Estimates from a network trained on simulations for possibly hypothetical materials (not simulated directly).

* non-crystalline 73.4SiO2-7.3Al2O3-13.6SrO-5.6Li2O (mol%): ML-r²SCAN+rVV10 (remark: a learned potential made the glass) average cation coordination number 4.3
* intermetallic AcCu3 (P-3): ML-r²SCAN+rVV10 density 8.8 g/cm^3